Estimated by a model fitted to DFT

zinc-blende ZnS in F-43m, cubic, Hf_Zn-Sc_Zn pair / estimated HSE06 hybrid DFT (remark: shallow levels aren't counted) / E(+2/+1) - E_VBM: 2.04 eV
B1 MgO, As_O-C_O pair / ML-predicted HSE06 hybrid DFT (remark: shallow levels aren't counted) / E_CBM - E(−2/−3): 1.59 eV
monoclinic HfO2 in P21/c, La on Hf's site next to interstitial Mn / ML-HSE06 hybrid DFT (remark: shallow levels aren't counted) / acceptor ionization energy (0/−1): 3.71 eV
α-quartz SiO2 in P3221, P on O's site next to interstitial Li / ML-HSE06 hybrid DFT (remark: shallow levels aren't counted) / E(0/−2) - E_VBM: 7.44 eV
ZnGaInO4 in P2/m, monoclinic, F_O-Si_Zn pair, ordered alloy phase / ML-estimated HSE06 hybrid DFT / E_bind for F_O^{•} + Si_Zn^{••} ⇌ (F_O-Si_Zn)^{•••} (positive means attraction): -0.77 eV
zinc-blende GaAs in F-43m, La on Ga's site next to interstitial H / estimated HSE06 hybrid DFT / E_bind for La_Ga^{×} + H_i^{•} ⇌ (La_Ga-H_i)^{•} (positive means attraction): 0.36 eV
zinc-blende GaSb in F-43m, K on Ga's site next to Y on Ga's site / ML-HSE06 hybrid DFT (remark: shallow levels aren't counted) / E_CBM - E(−1/−2): 0.45 eV
4H-SiC, Be_Si-Mn_i pair / ML-estimated HSE06 hybrid DFT / E_bind for EF at midgap (positive means attraction): 2.79 eV
alpha-Al2O3 in R-3c, rhombohedral, Nb_Al-Ti_Al pair / ML-predicted HSE06 hybrid DFT (remark: shallow levels aren't counted) / acceptor ionization energy (0/−1): 6.1 eV
zinc-blende CdTe in F-43m, cubic, B_Cd-F_Te pair / ML-predicted HSE06 hybrid DFT (remark: shallow levels aren't counted) / E(0/−2) - E_VBM: 1.5 eV
bulk 2H-WS2, Se interstitial migration, q = 0 / estimated r2SCAN meta-GGA / migration barrier: 0.75 eV
HfZrO4 in Pc, Fe on Hf's site next to Mg on Zr's site, an ordered alloy / ML-HSE06 hybrid DFT (remark: shallow levels aren't counted) / E(+2/+1) - E_VBM: 0.5 eV
monoclinic ZrO2 in P21/c, Ba on Zr's site next to C on Zr's site / ML-predicted HSE06 hybrid DFT (remark: shallow levels aren't counted) / E(−2/−4) - E_VBM: 4.65 eV
fcc Au, vacancy-mediated C diffusion on the Au sublattice / ML-predicted r2SCAN meta-GGA / migration barrier: 0.4 eV
wurtzite GaN in P63mc, Li on Ga's site next to Y on Ga's site / ML-estimated HSE06 hybrid DFT (remark: shallow levels aren't counted) / E(−1/−2) - E_VBM: 1.25 eV
cassiterite (SnO2), C_O-Fe_Sn pair / ML-predicted HSE06 hybrid DFT (remark: shallow levels aren't counted) / E(+2/0) - E_VBM: 2.74 eV
CaF2 in Fm-3m, interstitial Mn next to interstitial Na / ML-estimated HSE06 hybrid DFT / E_bind for Mn_i^{••} + Na_i^{•} ⇌ (Mn_i-Na_i)^{•••} (positive means attraction): -0.74 eV
Si-I, V_Si-Co_i pair / ML-estimated HSE06 hybrid DFT / E_bind for V_Si′ + Co_i^{•} ⇌ (V_Si-Co_i)^{×} (positive means attraction): 1.73 eV
cuprite Cu2O, Ag interstitial migration, q = +1 / ML-estimated HSE06 hybrid DFT / migration barrier: 0.3 eV
diamond (C), Al_C-K_i pair / ML-predicted HSE06 hybrid DFT / E_bind for neutral pair from neutral constituents (positive means attraction): 5.68 eV
rutile GeO2, S interstitial migration, q = 0 / estimated HSE06 hybrid DFT / migration barrier: 0.93 eV
sinoite (Si2N2O), Ba_Si-Fe_i pair / ML-estimated HSE06 hybrid DFT / E_bind for Ba_Si′ + Fe_i^{•} ⇌ (Ba_Si-Fe_i)^{×} (positive means attraction): 2.16 eV
HfSiO4 in I41/amd, tetragonal, N_O-Te_O pair / ML-predicted HSE06 hybrid DFT / E_bind for N_O^{•} + Te_O^{••} ⇌ (N_O-Te_O)^{•••} (positive means attraction): 2.17 eV
cubic InP in F-43m, cubic, As_In-V_P pair / estimated HSE06 hybrid DFT (remark: shallow levels aren't counted) / E(+1/0) - E_VBM: 1.11 eV